* amorphous silicon scandium titanium oxide (Sc/(Si+Sc+Ti) = 0.17, Ti/(Si+Sc+Ti) = 0.05): ML-HSE (remark: a learned potential made the glass) estimated E$_{g}$ including tail states 5.2 eV